Estimates from a network trained on simulations for real and hypothetical materials (not first-principles results):

With ML-DFT-r2SCAN, we obtain for AuMn<sub>3</sub>V<sub>2</sub> [Cmmm] a plasma frequency of 3.88 eV.
Calculations on ZrTi2AuC [P4/mmm] with ML-DFT-r2SCAN yield a plasma frequency of 2.84 eV.